Machine-learning estimates, not calculations

[surrogate r2SCAN+rVV10] L12 Ni₃Si(100)/tetragonal Nb₄N₅(001): work per unit area to separate the interface into two free surfaces = 3.25 J m⁻²